Estimates, from a fitted model

ML-estimated phononic thermal conductivity [W/m·K]
LiGa5S8: 5.4
Ga0.91Fe0.09Sb: 7.2
FeYbSe2: 2.70
MgPt2C4: 14.1
Ba12V3Sc3Ir3O29: 1.81
CuPPt: 1.89